Q: What does ML-r²SCAN+rVV10 give for the KSbO$_2$(102) surface (C2/c)?
A: The IP is 4.17 eV.

Q: What does ML-r²SCAN+rVV10 give for the LiInCr$_4$S$_8$(111) surface (F$\bar{4}$3m)?
A: The IP is 4.80 eV.

Q: What does ML-r²SCAN+rVV10 give for the K$_4$Au$_2$SbP(001) surface (Amm2)?
A: The IP is 2.06 eV.

Q: What does ML-DFT-r2SCAN give for the CsLiSeO$_4$(10$\bar{1}$0) surface (P31c)?
A: The IP is 6.20 eV.

Q: What does ML-DFT-r2SCAN give for the GaCr(BO$_3$)$_2$(10$\bar{1}$4) surface (R$\bar{3}$)?
A: The IP is 6.84 eV.

Task: estimate the ML-r²SCAN+rVV10 result for the LiTl$_2$CuS$_2$(011) surface (Ibam).
Answer: IP 3.94 eV

Task: estimate the ML-DFT-r2SCAN result for the PbBaMn$_2$O$_6$(0001) surface (P6$_3$/m).
Answer: IP 3.86 eV

Task: estimate the ML-DFT-r2SCAN result for the Ag$_2$MgHfO$_4$(101) surface (C2/m).
Answer: IP 5.42 eV

Q: What does ML-DFT-r2SCAN give for the Mg$_3$Be$_7$H$_{20}$(11$\bar{1}$) surface (P2$_1$)?
A: The IP is 6.77 eV.

Q: What does ML-DFT-r2SCAN give for the Te$_2$PoO$_6$(310) surface (C2/c)?
A: The IP is 6.09 eV.

Task: estimate the ML-DFT-r2SCAN result for the BaGeO$_3$($\bar{1}$11) surface (P$\bar{1}$).
Answer: IP 5.61 eV

Q: What does ML-DFT-r2SCAN give for the (102) surface of MgZnSe2 (I-42d)?
A: The IP is 6.24 eV.

Task: estimate the ML-r²SCAN+rVV10 result for the SrCrO$_3$(001) surface (P4/mbm).
Answer: IP 3.85 eV

Task: estimate the ML-DFT-r2SCAN result for the RaCdGa$_2$GeS$_7$(10$\bar{1}$) surface (P1).
Answer: IP 5.80 eV

Q: What does ML-DFT-r2SCAN give for the TlAlSe$_3$(10$\bar{1}$0) surface (P6$_3$/mmc)?
A: The IP is 5.29 eV.

Q: What does ML-DFT-r2SCAN give for the AgAlS$_2$(010) surface (Pna2$_1$)?
A: The IP is 6.30 eV.